Machine-learning estimates, not calculations

Task: estimate the estimated r²SCAN+rVV10 result for NaCl-type lithium iodide (100) covered by antifluorite potassium telluride (110).
Answer: work of separation 0.31 J/m²

Task: estimate the estimated r²SCAN+rVV10 result for Im-3m Mo(110) on P-3m1 Ti2O(0001).
Answer: work of separation 5.69 J/m²

Q: What does estimated r²SCAN+rVV10 give for cubic magnesium aluminate (110) covered by face-centered cubic aluminum(100) (remark: this method failed a lab check: work of separation)?
A: The work of separation is 1.21 J/m².

Q: What does estimated r²SCAN+rVV10 give for P63/mmc AuSn(0001) on P6/mmm AlB2(10-11)?
A: The work of separation is 1.97 J/m².